Surrogate-model predictions

compound, functional, remark, interfacial work of separation [J m⁻²]
Pt(111) on top of MoSi-ended Mo3Si(001), ML-estimated r²SCAN+rVV10, "this method has passed no lab check, and failed one on pairs that react", 4.85